Approximate values from a learned model (not calculations)

crystal  space group  case  functional  remark  result
Mg2Be6Te3Se5  Pm  Se vacancy, in the growth that favours it most  ML-r2SCAN with HSE06 band edges  further charges may be stable  formation energy with Fermi level in mid gap 2.65 eV
gallium tantalum oxide (GaTaO4)  Pnc2  iron incorporated on the gallium sublattice  an ML model of the study of a defect (r2SCAN, against HSE06's band edges)  further charges may be stable  defect's formation energy in mid-gap, under the growth that favours it 0.24 eV
Mo1 S1 Se1  P63mc  tin incorporated on the molybdenum sublattice, in the growth that favours it most  ML-r2SCAN+rVV10 with HSE06 band edges  further charges may be stable  formation energy with Fermi level in mid gap 3.21 eV
potassium copper telluride (KCu3Te2)  C2/m  nickel incorporated on the copper sublattice, in the growth that favours it most  ML-r2SCAN with HSE06 band edges  further charges may be stable  formation energy with Fermi level in mid gap 0.57 eV
indium niobium oxide (InNbO4)  Cmcm  native niobium interstitial, in the growth that favours it most  ML-r2SCAN with HSE06 band edges  further charges may be stable  formation energy with Fermi level in mid gap 1.53 eV
Bi2 Cl1 Er1 O4  P4/mmm  hafnium incorporated on the erbium sublattice, in the growth that favours it most  ML-r2SCAN with HSE06 band edges  further charges may be stable  formation energy with Fermi level in mid gap -0.82 eV
Ge1 Hg2 Se4  Pnma  yttrium incorporated on the mercury sublattice, in the growth that favours it most  ML-r2SCAN with HSE06 band edges  further charges may be stable  formation energy with Fermi level in mid gap 0.61 eV
Ag3SbTe2S2  C2  Rh on Ag's site, in the growth that favours it most  ML-r2SCAN+rVV10 with HSE06 band edges  further charges may be stable  formation energy with Fermi level in mid gap 1.81 eV